Surrogate-model predictions

The Be_Hf–C_O complex in monoclinic hafnium oxide was studied in ML-estimated HSE06, where its pairing energy for neutral defects (positive means attraction) equals 6.41 eV.